Properties predicted by machine learning (not simulated directly):

formula & space group & case & functional & remark & result \\
\hline
(H$_3$O)$_2$TiF$_6$ & P321, #150 & - & ML-r²SCAN and r²SCAN+rVV10 & - & electronic permittivity 2.18 \\
ordered In$_{0.75}$Al$_{0.25}$As & P-43m, #215 & C$_{i}$ & an ML model of the study of a defect (r²SCAN+rVV10, against HSE06's band edges) & further charges may be stable & defect's formation energy in mid-gap, under the growth that favours it 4.52 eV \\